Estimates for ideal, clean interfaces

Within surrogate r²SCAN+rVV10, I4/mcm Hf2Si (001) on top of F-43m AgI (100) (remark: this method failed a lab check: work of separation) is found to have a work per unit area to separate the interface into two free surfaces of 2.15 J m-2.
Pnma NdRhO3 (011) on top of P4_2/mnm ZnF2 (101) was studied in surrogate r²SCAN+rVV10, where its work per unit area to separate the interface into two free surfaces equals 1.48 J m-2.
Im-3m Fe(110) on Im-3m W(110) was studied in surrogate r²SCAN+rVV10, where its work per unit area to separate the interface into two free surfaces equals 5.38 J m-2.
Within surrogate r²SCAN+rVV10, P-6m2 WC (10-10) on top of P6_3/mmc VP (10-10) is found to have a work per unit area to separate the interface into two free surfaces of 2.91 J m-2.
Within surrogate r²SCAN+rVV10, Pm-3m NdZn (100) on top of Pm-3m LaZn (110) is found to have a work per unit area to separate the interface into two free surfaces of 2.09 J m-2.
Fd-3m YRh2 (110) on top of P6/mmm ZrB2 (10-11) was studied in surrogate r²SCAN+rVV10, where its work per unit area to separate the interface into two free surfaces equals 3.99 J m-2.
Fm-3m Co (111) on top of Pm-3m Ni3Si (100) was studied in surrogate r²SCAN+rVV10, where its work per unit area to separate the interface into two free surfaces equals 4.63 J m-2.
Cmcm TaB (001) on top of Pnma LaAsTe (101) was studied in surrogate r²SCAN+rVV10 (remark: this method failed a lab check: work of separation), where its work per unit area to separate the interface into two free surfaces equals 1.55 J m-2.
Within surrogate r²SCAN+rVV10, P-3m1 BaMg2P2(0001) on R-3m RbDyO2(10-14) is found to have a work per unit area to separate the interface into two free surfaces of 0.96 J m-2.
Within surrogate r²SCAN+rVV10, P-31m Ta2N(10-10) on Cmc21 Y3GaO6(110) (remark: this method failed a lab check: work of separation) is found to have a work per unit area to separate the interface into two free surfaces of 1.87 J m-2.
I4/mmm Gd2BiO2 (001) on top of Fm-3m Au (100) was studied in surrogate r²SCAN+rVV10, where its work per unit area to separate the interface into two free surfaces equals 2.73 J m-2.
Within surrogate r²SCAN+rVV10, P6_3mc MoN (10-10) on top of Cmcm CrB (010) is found to have a work per unit area to separate the interface into two free surfaces of 5.23 J m-2.
Within surrogate r²SCAN+rVV10, P-3m1 Ho2O2Se (0001) on top of Pnma Cs2S (001) is found to have a work per unit area to separate the interface into two free surfaces of 0.31 J m-2.
Within surrogate r²SCAN+rVV10, P63/mmc Re(10-10) on Fm-3m LuS(100) is found to have a work per unit area to separate the interface into two free surfaces of 2.46 J m-2.
Within surrogate r²SCAN+rVV10, Im-3m Cs (100) on top of Fm-3m TaN (100) is found to have a work per unit area to separate the interface into two free surfaces of 0.44 J m-2.
Ce (001) on NiGe (210) was studied in surrogate r²SCAN+rVV10 (remark: this method has passed no lab check, and failed one on pairs that react), where its reversible work per unit area to separate the interface into two free surfaces equals 3.04 J m-2.